Estimates, from a fitted model

# ML-estimated band gap E_g [eV]; ML-estimated volume per atom [Å³]
SnMgAg2Se4: 1.53 26.7
AlHS2: 4.49 18.56
As1.97Ga0.03Pb: 0.53 24.9
thulium tantalate (TmTaO4): 5.08 12.04
Cd0.03BiPt0.97S2Cl: 1.18 22.3
Tl0.6K0.4GaS2: 2.77 25.1
FeKTe2O6: 2.57 15.55
Zn6Ca2SrSb6: 0.20 26.0
AlGeTe3: 1.20 29.6
caesium selenide (Cs2Se): 3.26 44.1
AsIO: 2.54 25.3
orthorhombic CsPbBr0.97Cl2.03 (Pnma): 2.71 35.6
La8K2S13: 2.73 24.8
Cs0.03Rb0.97YbZnS3: 2.59 24.8
H4Pb3C4Br3.85Cl0.15O4: 3.69 17.00
BaEu2Ti3O10 (C222): 2.71 12.63
GdBTa2S8: 1.84 20.7
Na2.7Ag0.3ScO3: 3.87 13.13
Ge0.03Pb0.9Se0.97S0.1: 0.33 28.4
NaGeSb: 0.57 27.6
CuH8Br6N2Cl: 2.27 16.65
LaFe0.9Ni0.1O3: 2.08 12.04
Hg2TlNO5: 3.09 15.96
InClO: 4.07 19.05